Estimates from a network trained on simulations for real and hypothetical materials:

Within ML-r2SCAN+rVV10 with HSE06 band edges, the Pna2_1 MgSiN2(010)/I-42m Cu2CdGeSe4(001) heterojunction is found to have a valence offset (film less substrate) of -1.47 eV.
Within ML-DFT (r2SCAN), the orthorhombic La2MnN3 (013) surface [Immm] is found to have a surface energy of 1.18 J/m2.